# Learned estimates of DFT results for real and hypothetical materials (not first-principles results)

Calculations on LiF (100) on top of 6H SiC (0001)A, lattice match 3 with ML-r2SCAN+rVV10 with HSE06 band edges yield a valence offset (film less substrate) of -5.7 eV.
With ML-r2SCAN+rVV10 with HSE06 band edges, we obtain for WS2 (0001) on top of BaSiO3 (001) a valence offset (film less substrate) of 1.3 eV.
Calculations on Fm-3m PbS(110) on F-43m GaAs(110) with ML-r2SCAN+rVV10 with HSE06 band edges yield a valence offset (film less substrate) of -0.3 eV.
With ML-r2SCAN+rVV10 with HSE06 band edges, we obtain for RbF (100) on top of rhombohedral LaAlO3 (11-20) a valence offset (film less substrate) of -2.4 eV.
Calculations on InSb (110) on top of PtS (100), lattice match 2 with ML-r2SCAN+rVV10 with HSE06 band edges yield a valence offset (film less substrate) of 0.5 eV.
With ML-r2SCAN+rVV10 with HSE06 band edges, we obtain for KN3 (100) on top of SrF2 (111) a valence offset (film less substrate) of 3.3 eV.
With ML-r2SCAN+rVV10 with HSE06 band edges, we obtain for CuGaS2 (110) on top of DyCl3 (001), lattice match 2 (remark: 4f levels left out) a valence offset (film less substrate) of 2.8 eV.
Calculations on TmOI (001) on top of GaSb (110) with ML-r2SCAN+rVV10 with HSE06 band edges (remark: 4f levels left out) yield a valence offset (film less substrate) of -2.1 eV.